Estimates for ideal, clean interfaces

Calculations on C2/c Pd5B2(201) on Pm-3m HoHg(111) with ML-r²SCAN+rVV10 yield a work of separation of 3.3 J/m². With ML-r²SCAN+rVV10, we obtain for a P₂O₅ (100)/SiO₂ (100) [I-42d] stack a work of separation of 1.16 J/m². With ML-r²SCAN+rVV10, we obtain for a PtF₄ (010)/BaNiO₃ (10-10) stack a work of separation of 1.1 J/m². With ML-r²SCAN+rVV10, we obtain for P-3m1 Ag2F(10-10) on I4/mcm CuAl2(110) a work of separation of 2.47 J/m². With ML-r²SCAN+rVV10, we obtain for the OsO₂ (101)/Ru (0001) interface (remark: this method has passed no lab check, and failed one on pairs that react) a work of separation of 3.32 J/m². Calculations on a Dy (0001)/SrTl (111) stack with ML-r²SCAN+rVV10 yield a work of separation of 1.73 J/m². With ML-r²SCAN+rVV10, we obtain for P4/mmm CoPt(100) on Pm-3m SrTl(111) a work of separation of 2.73 J/m². With ML-r²SCAN+rVV10, we obtain for Fm-3m NbN(100) on Fm-3m Pt(110) a work of separation of 3.4 J/m². Calculations on F-43m ZnS(110) on P4/nmm WO3(001) with ML-r²SCAN+rVV10 yield a work of separation of 0.28 J/m². With ML-r²SCAN+rVV10, we obtain for a HfC (100)/MgAl₂C₂ (10-11) stack (remark: this method failed a lab check: work of separation) a work of separation of 2.38 J/m². With ML-r²SCAN+rVV10, we obtain for a ScPt (110)/Ir₂Si (100) stack a work of separation of 3.95 J/m². Calculations on Fd-3m Ge(100) on R-3m CuInO2(11-20) with ML-r²SCAN+rVV10 yield a work of separation of 1.26 J/m².